Estimates for ideal, clean interfaces

Compound  Functional  Remark  Work of separation [J/m²]
TiSi2 (010) (Cmcm)/Pm (0001) (P63/mmc) interface  ML-estimated r2SCAN+rVV10  -  3.13
Fm-3m Au(111) on Pnma ThS2(100)  ML-estimated r2SCAN+rVV10  this method failed a lab check: work of separation  0.69